Estimates, from a fitted model

ML-estimated band-gap energy [eV]
Ca$_3$BPO$_3$, 3.20
MgSb2, 1.01
SrSbO2N, 2.54
Sn0.99Cr0.02Ga0.02Te0.94S0.06, 0.27
TlCuSeF, 1.13
ordered Al$_{0.0625}$In$_{0.25}$Ga$_{0.6875}$As, 1.22
CaGa$_2$PO, 1.52
In$_{0.9}$Ga$_{0.67}$As$_{0.33}$P$_{0.1}$, 0.59
Ni4O3, 2.09
RbPPb$_{0.98}$Mn$_{0.02}$S$_4$, 2.44
ordered Mo$_{0.75}$W$_{0.25}$HO$_3$, 2.03
K$_6$Mn$_5$Te$_8$, 2.00
Sn$_{0.15}$Te$_{0.52}$Tl$_{0.85}$Se$_{0.48}$, 0.66
LaGaH$_6$, 2.85
GeSb2S2I4Br2, 1.85
Mo0.9W0.1Te2, 0.85
Cu0.95Fe0.05SiO3, 3.25
In$_{0.62}$Ga$_{0.38}$N, 1.56
Ba$_2$SmInTe$_4$Se, 1.50
SiSb$_{0.95}$As$_{0.05}$Te$_3$, 0.61
ZnS$_{0.9}$Se$_{0.1}$, 3.36
KLa$_{0.5}$Pr$_{1.5}$TaO$_6$, 4.34
Nb2AgP0.99F0.01S10, 1.76
Sr1.9Ba0.1AuN, 0.61
TlSe$_2$, 1.14
Y(CuS)$_3$, 1.67
AgSb$_3$Te$_3$S$_2$, 0.67
Pr2Fe0.98Er0.02CoO6, 1.28
Eu(HoS$_2$)$_2$, 1.80
CoSi$_2$N$_3$, 3.10
Ba$_2$MnAg$_2$(TeO)$_2$, 1.13
hexagonal Be$_3$Al$_2$Ge$_6$O$_{18}$ (space group #192), 6.66